Surrogate-model predictions

formula & symmetry & system & method & result \\
\hline
4H-SiC & P6$_3$mc, #186 & Ge-H pair ($\mathrm{Ge_{Si}}$–$\mathrm{H_{i}}$) & surrogate DFT-HSE06 & E$_b$ ($\mathrm{Ge_{Si}}^{0}$ + $\mathrm{H_{i}}^{+1}$ -> ($\mathrm{Ge_{Si}}$–$\mathrm{H_{i}}$)$^{+1}$, energy released on pairing) 0.14 eV \\
monoclinic HfO$_2$ & P2$_1$/c, #14 & Nb-Li pair ($\mathrm{Nb_{Hf}}$–$\mathrm{Li_{i}}$) & ML-predicted DFT-HSE06 & E$_b$ (neutral defects, energy released on pairing) 1.45 eV \\
sapphire (Al$_2$O$_3$) & - & Cu-H pair ($\mathrm{Cu_{i}}$–$\mathrm{H_{i}}$) & ML-DFT-HSE06 & E$_b$ ($\mathrm{Cu_{i}}^{+3}$ + $\mathrm{H_{i}}^{+1}$ -> ($\mathrm{Cu_{i}}$–$\mathrm{H_{i}}$)$^{+4}$, energy released on pairing) -0.96 eV \\
GaN & - & Hf-P pair ($\mathrm{Hf_{Ga}}$–$\mathrm{P_{N}}$) & surrogate DFT-HSE06 & E$_b$ ($\mathrm{Hf_{Ga}}^{+1}$ + $\mathrm{P_{N}}^{0}$ -> ($\mathrm{Hf_{Ga}}$–$\mathrm{P_{N}}$)$^{+1}$, energy released on pairing) -0.22 eV \\